{"compound": "amorphous Si58Na28B14 oxide", "method": "ML-r2SCAN with HSE06's shift", "remark": "a learned potential made the glass; this method failed a lab check", "estimated E_Tauc [eV]": 6.31}
{"compound": "In0.3125Al0.4375Ga0.25N/GaN on Al0.4375Ga0.5625N(0001)", "method": "ML-HSE06+SOC", "remark": "this method failed a lab check", "valence band offset ΔE_v (positive if lower in the second layer) [eV]": 0.12}
{"compound": "BiScSe3", "space_group": "R3m", "method": "ML-r2SCAN+rVV10", "m_h [mₑ]": 0.60}
{"compound": "MnP-type PtSi (011) with a V (110) overlayer", "method": "ML-r2SCAN+rVV10", "remark": "this method failed a lab check", "work of separation [J/m2]": 4.00}
{"compound": "Ca4BeH2Cl4F4", "space_group": "P4/nmm", "method": "ML-r2SCAN", "bulk elastic modulus [GPa]": 54}
{"compound": "In0.37Ga0.31Sn0.18Zn0.14O1.52 glass", "method": "ML-r2SCAN+rVV10", "remark": "a learned potential made the glass", "tensile modulus [GPa]": 112}
{"compound": "Li4Ta3NbO12", "space_group": "R3", "system": "W_{Nb} defect", "method": "ML-r2SCAN with HSE06 band edges", "remark": "further charges may be stable", "(+/0) charge transition level above the VBM [eV]": 4.18}
{"compound": "BiZr on amorphous Al2O3", "method": "ML-r2SCAN", "remark": "a learned potential made the glass; this method failed a lab check", "WF_eff [eV]": 4.00}
{"compound": "Er2Ta3Ir15", "space_group": "P-1", "method": "ML-r2SCAN", "bulk elastic modulus [GPa]": 291}
{"compound": "RaW3O10", "space_group": "P2_1/c", "method": "ML-r2SCAN", "total (electronic + ionic) dielectric constant": 24.4}
{"compound": "CaPbCu2F8", "space_group": "Imm2", "method": "ML-r2SCAN+U and HSE06", "total (electronic + ionic) dielectric constant": 14.3}
{"compound": "Y3As2Te", "space_group": "P-3m1", "method": "ML-r2SCAN+rVV10", "formation energy from the elements [eV per atom]": -1.81}
{"compound": "AgBiZnF6", "space_group": "P-31c", "method": "ML-r2SCAN", "estimated bandgap energy [eV]": 3.32}
{"compound": "Ca3Al2As4", "space_group": "C2/c", "method": "ML-r2SCAN and r2SCAN+rVV10", "electronic part of the relative permittivity (ε_el)": 8.4}
{"compound": "Cs4RbCo2CuCl3F8", "space_group": "P-1", "method": "ML-r2SCAN+rVV10", "effective mass of electrons [mₑ]": 22.0}
{"compound": "InGaN2 (100) (Pmc2_1) [wurtzite (11-20)]/YN (100) (Fm-3m)", "method": "ML-r2SCAN+rVV10 with HSE06 band edges", "valence band offset ΔE_v (positive if lower in the substrate) [eV]": -0.45}
{"compound": "ScHfZnGa3Ge10", "space_group": "P4mm", "method": "ML-r2SCAN", "resistivity ρ at 300 K [micro-ohm cm]": 27.4}
{"compound": "Na2Te (111) (Fm-3m)/MgCO3 (10-14) (R-3c)", "method": "ML-r2SCAN+rVV10 with HSE06 band edges", "valence band offset ΔE_v (positive if lower in the substrate) [eV]": 3.82}
{"compound": "PtSb (10-10) (P6_3/mmc) on PbI2 (0001) (P6_3mc) [4H polytype]", "method": "ML-r2SCAN+rVV10 with HSE06 band edges", "remark": "this method failed a lab check", "φ_Bn [eV]": 0.18}
{"compound": "Sn0.57Zn0.28Ta0.15O1.79 glass", "method": "ML-r2SCAN+rVV10", "remark": "a learned potential made the glass", "mass per unit volume [g/cm³]": 6.71}
{"compound": "CsAlGe2O6", "space_group": "C2/c", "method": "ML-r2SCAN", "total (electronic + ionic) dielectric constant": 7.1}
{"compound": "VPO4 (vanadium(III) orthophosphate)", "space_group": "P2_1/m", "system": "v_{O} defect", "method": "ML-DD-RSH-CAM", "remark": "further charges may be stable", "(+/0) charge transition level above the VBM [eV]": 2.39}
{"compound": "Y2Zr2Ga", "space_group": "Immm", "method": "ML-PBEsol", "resistivity ρ at 300 K [micro-ohm cm]": 71}
{"compound": "Lu3O2F5 (011) surface", "space_group": "Pnma", "system": "from the bulk band edges", "method": "ML-r2SCAN+rVV10", "ionization potential (IP) [eV]": 7.40}